Estimates, from a fitted model

# ML-estimated heat of formation [eV/atom]; ML-estimated total thermal conductivity [W/(m K)]; ML-estimated bulk modulus [GPa]; ML-estimated rigidity modulus [GPa]; ML-estimated highest optical mode frequency [cm-1]
Pd6 Rb2 Te1 (Fm-3m, no. 225): -0.33 11.2 67 22 224
Mg3Mo3Pb2O14: -2.20 1.66 47.2 27 960
O3 Sn1: -1.18 10.4 91 54 931
Li2Se3: -0.80 1.27 26.5 14 347
Pt1 Sb3: -0.41 5.4 111 47 194
Na2SrI2Br2: -1.89 0.67 18.0 9 177
BiS0.1Se0.9Br: -0.53 0.64 25.5 12 229
Cs3 F6 Fe1: -2.89 1.07 29.9 12 484